Estimated by a model fitted to DFT

## sapphire (Al2O3), substitutional scandium on the aluminum sublattice beside a carbon atom occupying an aluminum site
surrogate HSE06 results
binding energy (positive if they attract) (Fermi level at the conduction band's bottom): 2.81 eV

## wurtzite GaN, Hf_Ga-S_N complex
ML-predicted HSE06 results
energy released by the reaction Hf_Ga(+1) + S_N(+1) → Hf_Ga–S_N(+2): -0.75 eV

## 4H-SiC, Ni at an interstitial site and a single Zn atom replacing Si on neighbouring sites
ML-predicted HSE06 results
binding energy (positive if they attract) (Zn_Si(-2) + Ni_i(0) → Zn_Si–Ni_i(-2)): 0.56 eV

## silicon, S_Si-Ni_i pair
ML-predicted HSE06 results
reaction energy gain for S_Si(+1) + Ni_i(0) → S_Si–Ni_i(+1): 0.2 eV